Machine-learning estimates for known or invented materials (not first-principles results).

ML-DD-RSH-CAM run on tetragonal barium tungsten oxide BaWO4 (I41/a), substitutional Nb on the W site (remark: further charges may be stable) finished: transition level ε(0/+) measured from the VBM = 2.47 eV